## Au₆LaSc₅ (space group Cmmm)
ML-r2SCAN meta-GGA results
Debye temperature: 218 K

## Ca₇F₃₁Y₆ (space group R3)
ML-r2SCAN shifted to the HSE06 gap results
efficiency of an ideal solar cell 0.5 μm thick by direct absorption: 10.0 %

## Cd2GeS4 (space group Pnma), P on S's site
ML-r2SCAN, against HSE06's band edges results
defect's deepest level, from the nearer band edge: 1.28 eV

## AuPd₆W (space group P4/mmm)
ML-r2SCAN meta-GGA results
bulk over shear modulus: 2.54

## AcS₃Ti (space group Pnma)
ML-r2SCAN shifted to the HSE06 gap results
refractive index at long wavelengths: 2.92

## Cl₆FeTc (space group P3̄1c)
ML-r2SCAN+U+rVV10 results
mean phonon frequency: 189 cm-1

## Ti4MnV6Ni (space group C2)
ML-r2SCAN meta-GGA results
Curie Weiss temperature: -6 K

## Sc₇Sr₂ (space group P3̄1m)
ML-r2SCAN meta-GGA results
hydrostatic bulk modulus: 35 GPa